* amorphous Zn73B15Ge12 oxide: ML-r2SCAN+rVV10 (remark: a learned potential made the glass) Young's modulus 82 GPa
* amorphous Nb37Al32Fe31 oxide: ML-r2SCAN+rVV10 (remark: a learned potential made the glass) Young's modulus 99 GPa